Values estimated by a neural network (not first-principles results):

hexagonal C (0001)/La2O2S (0001) stack, fit 3 by ML-r²SCAN+rVV10 with HSE06 band edges (remark: this method failed a lab check) -> Schottky barrier height for electrons 2.99 eV
Ir (110)/BP (100) stack by ML-r²SCAN+rVV10 with HSE06 band edges (remark: this method failed a lab check) -> Schottky barrier height for electrons 1.27 eV
ZrSiSe (001)/LiI (110) stack by ML-r²SCAN+rVV10 with HSE06 band edges (remark: this method failed a lab check) -> Schottky barrier height for electrons 3.58 eV
NdSe (100)/LiO (10-10) stack by ML-r²SCAN+rVV10 with HSE06 band edges (remark: this method failed a lab check; 4f levels left out) -> Schottky barrier height for electrons 1.77 eV
AlB2-type YSi2 (11-20)/MgGeP2 (001) stack by ML-r²SCAN+rVV10 with HSE06 band edges (remark: this method failed a lab check) -> Schottky barrier height for electrons 1.11 eV
SrTl (111)/ZnSiAs2 (110) stack, fit 2 by ML-r²SCAN+rVV10 with HSE06 band edges (remark: this method failed a lab check) -> Schottky barrier height for electrons 1.03 eV
P6/mmm TaB2(10-12) on Pmc21 AlGaN2(100) [wurtzite (11-20)], fit 2 by ML-r²SCAN+rVV10 with HSE06 band edges (remark: this method failed a lab check) -> Schottky barrier height for electrons 1.72 eV
MgAg (111)/ZnSe (100) stack by ML-r²SCAN+rVV10 with HSE06 band edges (remark: this method failed a lab check) -> Schottky barrier height for electrons 0.88 eV